# ML estimates for possibly hypothetical materials

Task: estimate the ML-r2SCAN meta-GGA result for La₅O₂NS₄ [C2/m].
Answer: hole polaron binding 148 meV

Task: estimate the ML-r2SCAN+rVV10 result for SnRa₃O [Pnma].
Answer: vibrational free energy (1000 K) -569 meV/atom

Q: What does ML-r2SCAN meta-GGA give for HoZrGe2 [P4/mmm]?
A: The states at Fermi level with spin-orbit coupling is 0.485 per eV per atom.

Task: estimate the ML-r2SCAN meta-GGA result for Ag₃FeTaSb₃O₁₀ [P6₃/mmc] (at 300 K).
Answer: heat capacity weighted anharmonic linewidth percent of frequency 5.11